| Crystal | Space group | Method | Frohlich constant for electrons |
|---|---|---|---|
| monoclinic LuLaO3 | C2/c | ML-r2SCAN | 3.57 |